compound & space group & system & theory & remark & result \\
\hline
Li7CN2 & P4/mmm & - & ML-DFT (r2SCAN) & - & incompressibility 32.1 GPa \\
amorphous Zr$_{29.1}$Y$_{10.8}$O$_{31.9}$N$_{28.3}$ & - & - & ML-r2SCAN with HSE06's shift & a learned potential made the glass; this method failed a lab check & estimated Tauc bandgap E$_{g}$ 3.08 eV \\
Sc$_{0.9}$Hf$_{0.1}$O$_{1.55}$/gallium nitride & - & - & ML-r2SCAN with hybrid band edges & a learned potential made the glass; this method failed a lab check & conduction band offset (Sc$_{0.9}$Hf$_{0.1}$O$_{1.55}$ relative to GaN) 1.70 eV \\
germanium (110)/lanthanum monosulfide interface & - & - & ML-DFT (r2SCAN) & - & interfacial energy per unit area (γ$_{int}$) 0.72 J/m² \\
Y-Ni-Ir compound YNi$_{2}$Ir$_{3}$ & P6/mmm & - & ML-DFT (r2SCAN) & - & incompressibility 230 GPa \\
Li$_{2}$Zr$_{5}$Sb$_{6}$H$_{2}$ & P$\bar{1}$ & - & ML-DFT (PBEsol) & - & incompressibility 74 GPa \\
monolayer HfSe2 on TaS2 & - & - & ML-r2SCAN+rVV10 & - & work of adhesion W$_{adh}$ for rigid separation 0.26 J/m² \\
Ba0.5Sr0.5Hf0.25Ti0.75O3/SrHfO3 on NdGaO3(001) & - & - & an ML model of a dielectric-dependent hybrid with spin–orbit coupling & this method failed a lab check & barrier height for electrons going from Ba$_{0.5}$Sr$_{0.5}$Hf$_{0.25}$Ti$_{0.75}$O$_{3}$ to SrHfO$_{3}$ 2.27 eV \\
CdGa$_{4}$P$_{4}$S & R3m & iron incorporated on the gallium sublattice & ML-r2SCAN with HSE06 band edges & further charges may be stable & (0/+) donor level above the valence band 0.09 eV \\
YbRu$_{2}$Si$_{2}$ (ytterbium ruthenium silicide) & I4/mmm & (110) surface plane & ML-DFT (r2SCAN) & - & work function 4.03 eV \\
tetragonal PZT 50/50 (100) [perovskite (110)] deposited on tetragonal lanthanum fluorosulfide (001) & - & - & ML-r2SCAN+rVV10 with HSE06 band edges & - & barrier height for holes going from Pb$_{2}$ZrTiO$_{6}$ to LaSF -0.33 eV \\
SrGeS$_{2}$ & P2$_{1}$ & - & ML-HSE06, on the structure from r2SCAN+rVV10 & - & high-frequency dielectric constant (HSE06) 6.31 \\